Y3LuGe4O14(11-20) surface [R-3m] was studied in ML-r2SCAN meta-GGA, where its ionisation energy equals 5.7 eV.